ML-PBE0 predicts that Ag2GaAlO4 (silver gallium aluminum oxide) (C2/c, no. 15) has a clamped-ion dielectric permittivity ε(∞) of 4.67.
ML-r2SCAN predicts that Ca2V3S5O4 (P21/m) has a clamped-ion dielectric permittivity ε(∞) of 7.91.
ML-r2SCAN predicts that ScCl3 (scandium trichloride) (P3m1, no. 156) has a r2SCAN-calculated ε_inf of 3.20.
ML-r2SCAN predicts that PmScO3 (promethium scandium oxide) (R-3, no. 148) has a r2SCAN-calculated ε_inf of 4.25.
ML-r2SCAN predicts that SnGe2O5 (P21/c, no. 14) has a r2SCAN-calculated ε_inf of 3.96.
ML-r2SCAN predicts that Nb2Te2S2O13 (P-1, no. 2) has a clamped-ion dielectric permittivity ε(∞) of 4.04.
ML-HSE06 gives Rb2CaV3SbO11 (C2/c, no. 15) a clamped-ion dielectric permittivity ε(∞) of 3.25.
ML-HSE06 gives CuGaMo2O8 (copper gallium molybdenum oxide) (P2/c, no. 13) a clamped-ion dielectric permittivity ε(∞) of 7.88.
ML-r2SCAN gives B2Pd3Pt6Se2S9 (P42/mmc) a r2SCAN-calculated ε_inf of 12.4.
ML-r2SCAN and HSE06 predicts that AlGe3N5 (P63mc, no. 186) has a clamped-ion dielectric permittivity ε(∞) of 4.97.
ML-B3LYP gives NaGdTi15O32 (sodium gadolinium titanium oxide) (Pmm2, no. 25) a clamped-ion dielectric permittivity ε(∞) of 4.29.
ML-r2SCAN predicts that Ca4Be3(PO4)3Cl (P-43n, no. 218) has a clamped-ion dielectric permittivity ε(∞) of 2.74.
ML-HSE06 predicts that AgAlGeS4 (I-4, no. 82) has a clamped-ion dielectric permittivity ε(∞) of 5.13.
ML-HSE06 predicts that La3LiSnS7 (lanthanum lithium tin sulfide) (P1, no. 1) has a clamped-ion dielectric permittivity ε(∞) of 5.93.
ML-HSE06 gives Mn2Cr5SbO12 (R3, no. 146) a clamped-ion dielectric permittivity ε(∞) of 4.81.
ML-r2SCAN predicts that Li2CdSiTe4 (I-42m, no. 121) has a r2SCAN-calculated ε_inf of 6.40.
ML-HSE06 gives HgCrF6 (mercury chromium fluoride) (R-3, no. 148) a clamped-ion dielectric permittivity ε(∞) of 2.74.
ML-r2SCAN gives Ba2Be3Sc2La2O11 (I-4m2, no. 119) a r2SCAN-calculated ε_inf of 4.23.
ML-r2SCAN and r2SCAN+rVV10 predicts that Li2GeBr4 (Pnma, no. 62) has a clamped-ion dielectric permittivity ε(∞) of 4.11.
ML-r2SCAN predicts that LiIn3O5 (Pna21) has a r2SCAN-calculated ε_inf of 4.22.
ML-r2SCAN predicts that Mg2InAsN4 (Pmn21, no. 31) has a r2SCAN-calculated ε_inf of 4.94.
ML-r2SCANh predicts that Cs4CaIn2As4 (cesium calcium indium arsenide) (Pccm, no. 49) has a clamped-ion dielectric permittivity ε(∞) of 5.97.
ML-r2SCAN and r2SCAN+rVV10 predicts that NaIn5Te8 (sodium indium telluride) (P-42m, no. 111) has a clamped-ion dielectric permittivity ε(∞) of 8.1.
ML-HSE06 predicts that Tl3AsS3 (R3m, no. 160) has a clamped-ion dielectric permittivity ε(∞) of 8.4.